About these data: all values are estimated by a machine-learned model of the named method and are neither calculated nor measured. Some random noise has been added.

Entry for a complex of a copper atom occupying a germanium lattice site and a lanthanum atom occupying a germanium lattice site (Cu_Ge–La_Ge) in zinc blende Si0.5Ge0.5 (an ordered alloy): ML-predicted HSE06 binding energy Eb (> 0 is attractive) for neutral defects = about 1.6 eV.
ML-predicted HSE06 puts the overall binding energy for a monovacancy with two Al and two Ge substituted in its first shell in silicon (Si) (remark: all defects neutral) at 3.3 eV.
Note on the aluminum-sodium pair (Al_{Ge}–Na_{Si}) in zinc-blende Si0.5Ge0.5 (ordered alloy phase): binding energy (positive means attraction) for neutral pair from neutral constituents with ML-predicted HSE06 is 1.0 eV.
We report the ML-predicted r2SCAN+rVV10 work of separation (relaxed separated slabs minus the joined interface, per unit area, with the impurity on its preferred side) for Pd(001) bonded to ZrO2(110) (polar orthorhombic hafnia type) with Zr impurities at 2.7e14 cm⁻² in between (remark: this method failed a lab check: a work of adhesion's change between two substrates) as 2.2 J m-2.
